Estimates from a network trained on simulations for possibly hypothetical materials (not simulated directly):

Cd$_{4}$ZnS$_{5}$ (P6$_{3}$mc), cadmium-site vacancy (VCd), at the defect's most favorable μ limit by ML-r2SCAN with HSE06 band edges (remark: further charges may be stable) -> midgap formation energy 1.92 eV
tungsten ditelluride (P6$_{3}$/mmc), antimony atom occupying a tellurium lattice site (SbTe), at the defect's most favorable μ limit by ML-r2SCAN+rVV10 with HSE06 band edges (remark: further charges may be stable) -> midgap formation energy 0.74 eV
osmium monosilicide (P2$_{1}$3), yttrium atom occupying a silicon lattice site (YSi), at the defect's most favorable μ limit by ML-r2SCAN with HSE06 band edges (remark: further charges may be stable) -> midgap formation energy 3.20 eV
Cd2SiAg4SnS8 (Pmn21), Ag on Si's site, in the growth that favours it most by ML-r2SCAN with HSE06 band edges (remark: further charges may be stable) -> midgap formation energy 1.74 eV
ruthenium disulfide (Pa$\bar{3}$), arsenic atom occupying a sulfur lattice site (AsS), at the defect's most favorable μ limit by ML-r2SCAN with HSE06 band edges (remark: further charges may be stable) -> midgap formation energy 1.15 eV
BaYAgTe$_{3}$ (Cmcm), magnesium atom occupying an yttrium lattice site (MgY), at the defect's most favorable μ limit by ML-r2SCAN+rVV10 with HSE06 band edges (remark: further charges may be stable) -> midgap formation energy 0.13 eV
La$_{2}$Al$_{2}$InO$_{7}$ (Cm), interstitial oxygen (O$_{\mathrm{i}}$), at the defect's most favorable μ limit by ML-r2SCAN with HSE06 band edges (remark: further charges may be stable) -> midgap formation energy 1.42 eV
cadmium arsenate (P2$_{1}$/c), germanium atom occupying an arsenic lattice site (GeAs), at the defect's most favorable μ limit by ML-r2SCAN with HSE06 band edges (remark: further charges may be stable) -> midgap formation energy 1.64 eV
strontium zirconate (Pm$\bar{3}$m), titanium atom occupying a zirconium lattice site (TiZr) by an ML model of the study of a defect (r2SCAN, against HSE06's band edges, with one trapped carrier's self-interaction removed) (remark: further charges may be stable) -> E$_{form}$ (mid-gap Fermi level, growth conditions favoring the defect) 0.25 eV
BaYF$_{5}$ (C2/c), antisite yttrium on the barium sublattice (YBa), at the defect's most favorable μ limit by ML-r2SCAN with HSE06 band edges (remark: further charges may be stable) -> midgap formation energy -2.14 eV
Pb$_{3}$ZrTi$_{2}$O$_{9}$ (Pmm2), selenium atom occupying a zirconium lattice site (SeZr), at the defect's most favorable μ limit by ML-r2SCAN with HSE06 band edges (remark: further charges may be stable) -> midgap formation energy 0.99 eV
Nd$_{3}$Y$_{6}$Sc$_{2}$BO$_{18}$ (P$\bar{1}$), oxygen-site vacancy (VO), at the defect's most favorable μ limit by ML-r2SCAN with HSE06 band edges (remark: further charges may be stable) -> midgap formation energy -0.68 eV
CdSiN$_{2}$ (Pna2$_{1}$), indium atom occupying a silicon lattice site (InSi) by an ML model of the study of a defect (r2SCAN, against HSE06's band edges) (remark: further charges may be stable) -> E$_{form}$ (mid-gap Fermi level, growth conditions favoring the defect) 3.08 eV
La$_{4}$Ti$_{3}$O$_{12}$ (P1), potassium at an interstitial site (K$_{\mathrm{i}}$), at the defect's most favorable μ limit by ML-r2SCAN with HSE06 band edges (remark: further charges may be stable) -> midgap formation energy 2.73 eV
MgIn$_{2}$SnN$_{4}$ (I$\bar{4}$2m), tin-site vacancy (VSn), at the defect's most favorable μ limit by ML-r2SCAN with HSE06 band edges (remark: further charges may be stable) -> midgap formation energy 4.41 eV
Y$_{2}$ZrGeTe$_{6}$ (Fdd2), tellurium-site vacancy (VTe), at the defect's most favorable μ limit by ML-r2SCAN+rVV10 with HSE06 band edges (remark: further charges may be stable) -> midgap formation energy 2.47 eV
olivine-type calcium thiosilicate, titanium atom occupying a silicon lattice site (TiSi), at the defect's most favorable μ limit by ML-r2SCAN with HSE06 band edges (remark: further charges may be stable) -> midgap formation energy 0.61 eV
ZrS3 (P21/m), I on S's site, in the growth that favours it most by ML-r2SCAN+rVV10 with HSE06 band edges (remark: further charges may be stable) -> midgap formation energy 1.63 eV
scandium tantalate (P2/c), hydrogen at an interstitial site (H$_{\mathrm{i}}$) by an ML model of the study of a defect (r2SCAN, against HSE06's band edges) (remark: further charges may be stable) -> E$_{form}$ (mid-gap Fermi level, growth conditions favoring the defect) 0.48 eV
Cd1 Cs1 Er1 Te3 (Cmcm), erbium-site cobalt, at the allowed chemical potentials that minimize its formation energy by ML-r2SCAN+rVV10 with HSE06 band edges (remark: further charges may be stable) -> midgap formation energy 0.84 eV
praseodymium orthotantalate (P2$_{1}$/c), hydrogen at an interstitial site (H$_{\mathrm{i}}$) by an ML model of the study of a defect (r2SCAN+rVV10, against HSE06's band edges, with one trapped carrier's self-interaction removed) (remark: further charges may be stable) -> E$_{form}$ (mid-gap Fermi level, growth conditions favoring the defect) 0.18 eV
AcScSe$_{3}$ (C2/m), interstitial selenium (Se$_{\mathrm{i}}$), at the defect's most favorable μ limit by ML-r2SCAN+rVV10 with HSE06 band edges (remark: further charges may be stable) -> midgap formation energy 1.31 eV
LaCuTeF (P2$_{1}$/c), antisite tellurium on the fluorine sublattice (TeF), at the defect's most favorable μ limit by ML-r2SCAN with HSE06 band edges (remark: further charges may be stable) -> midgap formation energy 2.70 eV
Ca2MgO3 (P-3m1), interstitial H, in the growth that favours it most by ML-r2SCAN with HSE06 band edges (remark: further charges may be stable) -> midgap formation energy 1.52 eV